Machine-learning estimates, not calculations

compound; space group; case; theory; remark; result
monoclinic hafnium dioxide; No. 14; Br(O)-C(O) complex; ML-estimated HSE06 hybrid DFT; -; binding energy ((Br(O)-C(O))′ from Br(O)• + C(O)′′, > 0 is attractive) 0.88 eV
4H-carborundum; -; B(Si)-Te(C) complex; ML-HSE06 hybrid DFT; shallow levels aren't counted; transition level ε(+1/−1) measured from the VBM 2.87 eV
gallium mononitride; -; Mg(Ga)-Niᵢ complex; estimated HSE06 hybrid DFT; shallow levels aren't counted; transition level ε(+1/0) measured from the VBM 1.44 eV
alpha-aluminium oxide; No. 167; Cu(Al)-La(Al) complex; ML-predicted HSE06 hybrid DFT; -; binding energy (Fermi level in the middle of the gap, > 0 is attractive) 0.38 eV